Estimates for ideal, clean interfaces

surrogate r2SCAN+rVV10 gives cubic MgSe (100) covered by L10 MnPt (110) (remark: this method failed a lab check: work of separation) an interface separation energy of 1.21 J/m^2.
surrogate r2SCAN+rVV10 gives Pna21 BiInO3(100) on I4/mcm TlInTe2(110) an interface separation energy of 0.85 J/m^2.
surrogate r2SCAN+rVV10 predicts that rhombohedral Ca2PI (10-14) covered by cubic TmAu (100) (remark: this method failed a lab check: work of separation) has an interface separation energy of 1.21 J/m^2.
surrogate r2SCAN+rVV10 gives Pm-3m Ni3Si(111) on P-3m1 BaMg2Bi2(0001) (remark: this method failed a lab check: work of separation) an interface separation energy of 1.97 J/m^2.
surrogate r2SCAN+rVV10 gives Pm-3m SrTl(110) on R-3m Bi(01-12) an interface separation energy of 1.17 J/m^2.
surrogate r2SCAN+rVV10 predicts that Fm-3m HoTe(100) on R-3m CuGaO2(01-12) (remark: this method failed a lab check: work of separation) has an interface separation energy of 1.22 J/m^2.
surrogate r2SCAN+rVV10 predicts that cubic HfB12 (100) covered by orthorhombic YGe (001) has an interface separation energy of 2.66 J/m^2.
surrogate r2SCAN+rVV10 predicts that P63/mmc Be(0001) on I4/mmm WSi2(001) has an interface separation energy of 2.48 J/m^2.